ML estimates (not calculations)

| formula | functional | remark | separation work [J/m²] |
|---|---|---|---|
| V<sub>2</sub>O<sub>5</sub>(001) [P2<sub>1</sub>/m] grown on Rh<sub>2</sub>O<sub>3</sub>(100) [Pbcn] | ML-r2SCAN+rVV10 | this method failed a lab check | 1.1 |
| ZrRu(111) [Pm-3m] grown on MoTe<sub>2</sub>(0001) [P6<sub>3</sub>/mmc], lattice match 2 | ML-r2SCAN+rVV10 | this method failed a lab check | 1.6 |
| Pm-3m NbRh3(111) on P-421m BaTe3(100), fit 2 | ML-r2SCAN+rVV10 | this method failed a lab check | 2.4 |
| VB<sub>2</sub>(10-12) [P6/mmm] grown on Nb<sub>2</sub>O<sub>5</sub>(001) [C2/c] | ML-r2SCAN+rVV10 | this method failed a lab check | 2.2 |
| CaO(100) [Fm-3m] grown on CuGaO<sub>2</sub>(01-12) [R-3m] | ML-r2SCAN+rVV10 | this method failed a lab check | 0.9 |
| NbN(100) [Fm-3m] grown on As(0001) [R-3m], lattice match 2 | ML-r2SCAN+rVV10 | this method failed a lab check | 1.0 |
| R-3m BaGeF6(10-10) on Imma Zn2SnO4(001) [spinel (100)] | ML-r2SCAN+rVV10 | this method failed a lab check | 0.6 |
| ZrSe<sub>3</sub>(001) [P2<sub>1</sub>/m] grown on ZnAl<sub>2</sub>O<sub>4</sub>(110) [Fd-3m] | ML-r2SCAN+rVV10 | this method failed a lab check | 0.4 |
| Si(100) [Fd-3m] grown on K<sub>3</sub>Sb(0001) [P6<sub>3</sub>/mmc] | ML-r2SCAN+rVV10 | this method failed a lab check | 1.0 |
| Hf<sub>3</sub>Al<sub>3</sub>C<sub>5</sub>(0001) [P6<sub>3</sub>/mmc] grown on MoSe<sub>2</sub>(0001) [P6<sub>3</sub>/mmc] | ML-r2SCAN+rVV10 | this method failed a lab check | 1.2 |
| FeNi(100) [P4/mmm] grown on Ga<sub>2</sub>O<sub>3</sub>(0001) [R-3c] | ML-r2SCAN+rVV10 | this method failed a lab check | 2.0 |
| ScNi<sub>2</sub>(111) [Fd-3m] grown on Ti(0001) [P6<sub>3</sub>/mmc], lattice match 2 | ML-r2SCAN+rVV10 | this method failed a lab check | 4.7 |
| YF<sub>3</sub>(010) [Pnma] grown on TiH<sub>2</sub>(101) [I4/mmm] | ML-r2SCAN+rVV10 | this method failed a lab check | 0.7 |
| Mo<sub>3</sub>Te<sub>4</sub>(01-12) [R-3] grown on Ru(10-10) [P6<sub>3</sub>/mmc] | ML-r2SCAN+rVV10 | this method failed a lab check | 2.3 |
| Ni<sub>2</sub>In<sub>3</sub>(01-11) [P-3m1] grown on Cs<sub>2</sub>S<sub>3</sub>(110) [Cmc2<sub>1</sub>] | ML-r2SCAN+rVV10 | this method failed a lab check | 0.5 |
| R-3m CuAlO2(01-12) on Fm-3m MnS(100) | ML-r2SCAN+rVV10 | this method failed a lab check | 1.0 |